# A fitted model's guesses (not calculations)

ML-r2SCAN+rVV10 run on Ca₃Mg₂As₂S₂ (R3̄m) (remark: without LO-TO splitting) finished: top optical phonon = 342 cm⁻¹
ML-r2SCAN+rVV10 with HSE06 band edges run on tetragonal SnO₂(100)/trigonal SrMg₂As₂(101̄1) finished: valence offset (film less substrate) = -3.2 eV
ML-r2SCAN with HSE06 band edges run on Tl₃Sc₅O₁₂ (R3), interstitial Tl, defect formation energy minimized over growth conditions (remark: further charges may be stable) finished: formation energy with Fermi level in mid gap = 2.2 eV
ML-HSE run on La₂MgO₄ (P4₂/mbc) finished: electronic permittivity = 3.9
ML-r2SCAN with HSE06's shift run on amorphous 56ZrO₂·44SiO₂ (remark: a learned potential made the glass; this method failed a lab check) finished: predicted Tauc gap = 5.5 eV
ML-r2SCAN+rVV10 run on amorphous Zn77Sn12W11 oxide (remark: a learned potential made the glass) finished: density = 6.1 g/cm³
an ML model of a learned potential run on amorphous 93.8SiO₂·3.1La₂O₃·3.1TiO₂ finished: density = 2.4 g/cm³
ML-r2SCAN on a learned potential's paths run on Cr₈BiAs₇ (F4̄3m), Vac_Cr migration, ion charge: 3, path: the easiest finished: migration barrier = 1.3 eV
ML-r2SCAN with HSE06's shift run on amorphous 59Nb₂O₅·30B₂O₃·11Li₂O (remark: a learned potential made the glass; this method failed a lab check) finished: predicted Tauc gap = 4.3 eV
ML-r2SCAN+rVV10 run on Se4S2O15F6 (Pbcn) finished: hole mass = 5 m_e
ML-r2SCAN+rVV10 with HSE06 band edges run on Pb(001) bonded to rutile-type TiO₂(110) finished: electron barrier = 0.5 eV
an ML model of the study of adsorption in HSE06+D4 (starting from r2SCAN's structures) run on ZnGa2GeN4 (Pmn21), (110) surface finished: adsorption energy of O by HSE06+D4 = 2.6 eV
ML-r²SCAN run on Zn₅Ga₅Ni₃Pd₂Ru₅ (F4̄3m) finished: bulk modulus = 193 GPa
ML-r2SCAN with HSE06's shift run on amorphous 43.3B₂O₃·50.7SiO₂·6Al₂O₃ (remark: a learned potential made the glass; this method failed a lab check) finished: predicted Tauc gap = 7.9 eV
ML-r²SCAN run on largely disordered HfTa/amorphous Al₂O₃, with 4.5 interfacial O atoms per nm² (remark: a learned potential made the glass; this method failed a lab check) finished: effective work function = 3.7 eV
ML-r²SCAN run on amorphous 23.5Ta₂O₅·44.4MgO·32.1TiO₂ (remark: a learned potential made the glass) finished: formation energy = -2.9 eV/atom